formula  symmetry  system  method  remark  result
intermetallic HfNbRh6  P4/mmm, no. 123  (100) slab  ML-PBEsol  -  work function 4.58 eV
CuAl(11-2)/Mg3NF3(100) junction  -  -  ML-r²SCAN+rVV10  this method failed a lab check  work of separation W_sep 1.13 J/m2